Within ML-r2SCAN meta-GGA, the diamond(001)/HfGe2 interface is found to have an interface energy per unit area of 3.14 J m-2.